At the ML-HSE06 hybrid DFT level, an interstitial Li atom (Li_i) in orthorhombic Ta3N5 (remark: further charges may be stable) shows a transition level ε(1+/0) measured from the VBM of 2.28 eV.

At the ML-DD-RSH-CAM level, Al at the Ti position (Al_Ti) in K2TiO3 (Cmcm) (remark: further charges may be stable) shows a transition level ε(1+/0) measured from the VBM of 2.34 eV.